Surrogate-model predictions for known or invented materials (not calculations).

Formula	Space group	Case	Theory	Remark	Result
film of largely disordered TiCa on a-HfSiO$_{4}$	-	-	ML-r²SCAN	a learned potential made the glass	unrelaxed work of separation 3.44 J/m²
C4H6PdO6	P21/c	-	ML-r2SCAN+rVV10	without LO-TO splitting	top optical phonon 3308 cm⁻¹
Cr in Ta at 850 K	-	-	ML-r²SCAN	-	free energy of segregation to grain boundaries -0.61 eV
In0.5Ga0.5P/In0.25Al0.75P on GaAs(110)	-	-	ML-HSE06 + SOC	this method failed a lab check	hole barrier from the first layer into the second 0.35 eV
Rb5Ga3O6	I-42d	-	ML-HSE	-	electronic permittivity 3.05
triclinic Li$_{12}$FeV$_{5}$O$_{24}$(1$\bar{1}$0)	#1	-	ML-r²SCAN	-	surface energy 0.48 J/m²
Gd6NpB8O13	R-3	-	ML-r²SCAN	-	static permittivity 14.5
tetragonal ordered Mg$_{0.5}$Zn$_{0.5}$Si$_{2}$O$_{5}$	#130	-	ML-r2SCAN+U	-	predicted band gap 4.89 eV
ITZO glass (In:Sn:Zn = 71:18:11)	-	-	ML-r²SCAN	a learned potential made the glass	static dielectric constant 15.8
Mg6Si3Ge3As4P8	I-4	-	ML-r²SCAN	-	mean lattice thermal conductivity with one isotope of each element at 300 K by the Boltzmann equation in r2SCAN 14.5 W/(m K)
TiSi$_{2}$(010) [Fddd]/Li$_{2}$PdO$_{2}$(011) contact	-	-	ML-r2SCAN+rVV10 with HSE06 band edges	this method failed a lab check	electron barrier 0.96 eV
BeSe(110)/AgLaOS(102) stack	-	-	ML-r2SCAN+rVV10	this method failed a lab check	work of separation 0.85 J/m²
cubic HfV$_{4}$In	#216	-	ML-HSE	-	predicted band gap 0.00 eV
S-Ge-Si glass (40 at.% Ge and 14 at.% Si, balance S)	-	-	ML-r2SCAN+D3	a learned potential made the glass	predicted gap without tail states 1.63 eV
V3Sn on AlP(001)	-	-	ML-r2SCAN with HSE06 band edges	this method failed a lab check	electron barrier 0.64 eV
RhSi(100)/Pt$_{6}$Si$_{5}$(001) stack	-	-	ML-r2SCAN+rVV10	this method failed a lab check	work of separation 2.88 J/m²
monoclinic Nb$_{8}$CuNiO$_{24}$	#5	-	ML-HSE	-	predicted band gap 1.78 eV
ZnSe(111)A grown on Ca$_{4}$P$_{2}$O(001)	-	-	ML-r2SCAN+rVV10 with HSE06 band edges	-	valence offset (film less substrate) -0.41 eV
monoclinic Ba$_{3}$Cr$_{3}$O$_{7}$	#9	-	ML-HSE	-	energy of formation -2.46 eV per atom
monoclinic Ba$_{6}$Au$_{2}$Ga	#12	-	ML-r²SCAN	-	shear modulus 6.6 GPa
Pbcn Rh2O3(100) on Pnma YScO3(001)	-	-	ML-r2SCAN+rVV10	this method failed a lab check	work of separation 2.59 J/m²
orthorhombic Na$_{3}$AgO$_{2}$	#72	H interstitial defect (H$_\text{i}$)	ML-HSE	further charges may be stable	transition level above valence band (+1/0) 1.54 eV
TaMn2BiI7F7	Pmn21	-	ML-r²SCAN	-	shear modulus 6.7 GPa
monoclinic ordered CrBr$_{0.5}$Cl$_{1.5}$(103)	#6	-	ML-r2SCAN+U+rVV10	-	surface energy 0.23 J/m²